Estimates, from a fitted model

For each compound: ML-estimated incompressibility [GPa]; ML-estimated average volume per atom [Å³]
SmBa | 16.3 46.7
In₀.₅₃₉Nb₂.₉V₀.₁Te₄ | 73 24.7
Mn0.08Fe0.92 | 148 12.00
H₃I₃O₁₆Pb₂Tb₂ | 58 13.57
CaCu₃Hf₄O₁₂ | 199 11.16
AlMg | 52 19.65
La₂OS₂ | 82 22.3
Be₄C₈Ge₃Ti₉ | 178 10.97
Nb₀.₉₅Zn₀.₀₅ | 176 17.92
BrHO₃ | 17.3 12.95
Cl₉Co₂Sr (P6/mmm) | 19.9 25.1
NiSiTeO6 | 159 10.33
NaSe₂Sm | 39.1 26.5
Ir₂LaLi₅Zn₈ | 78 16.07
K₂MgO₆Pb₂ | 68 15.47
Cs5Bi3 | 13.2 50.8
PrHfCo4B14 | 213 9.04
Mn₂.₄₃Fe₀.₄₇Ca₀.₁₂Al₁.₉₈Si₂.₄Ir₀.₆O₁₂ | 167 10.20
LuWIn (F-43m) | 116 21.1
CeP₂Pt₂ | 134 17.32
Fe₁.₈₄Mg₀.₁₆SiO₄ (Fd3̄m) | 199 9.99
GeNbNi | 185 14.18
KAsI4 | 11.2 40.8
GaK₅O₄ | 40.8 19.06